Estimates, from a fitted model

Columns: ML-estimated heat conductivity [W/(m K)]; ML-estimated Debye temperature [K]; ML-estimated formation enthalpy per atom [eV/atom]; ML-estimated Young's modulus [GPa]; ML-estimated melting temperature T_m [K]
K2Nb2CdH4O10 (P-1, triclinic) is 1.1, 320, -2.01, 56, 989
TiK2O3 is 2.3, 370, -2.69, 63, 1293
TlBi3Te5 is 0.9, 150, -0.22, 45.6, 851
Li2ZrMoO6 is 3.1, 520, -2.67, 157, 1494
MnCrPO6 is 5.3, 570, -2.28, 159, 1418
Fe2S3 is 5.1, 380, -0.54, 95, 1193
LiAlBr4 is 0.8, 150, -1.54, 15.0, 498
Sn0.9372Ge0.0598Se is 1.1, 190, -0.43, 43.7, 968
Pr2Ti2O7 is 1.8, 500, -3.62, 218, 1980
KSr2Cl5 is 1.4, 230, -2.71, 30.3, 1000
Bi0.65Sb1.35Pt is 3.9, 250, -0.48, 141, 1309
SrMgCl4 is 1.3, 250, -2.54, 33.1, 938
CoBi2 (P21/c, monoclinic) is 1.9, 200, 0.08, 99, 903
NaAg9S5 is 0.29, 170, -0.23, 36.2, 1073
Sr3Fe2Ge3O12 is 4.1, 480, -2.40, 142, 1634
Sr0.3Ba2.7Si5O13 is 2.0, 430, -3.30, 93, 1682